Rough figures, taken from calculations and perturbed at random

Calculations on a single Li interstitial adjacent to the N-on-O substitution in monoclinic HfO2 with approximate HSE06 (remark: N_O–Li_i(+5) may not be converged) yield a transition level above valence band (+5/+3) of 1.57 eV.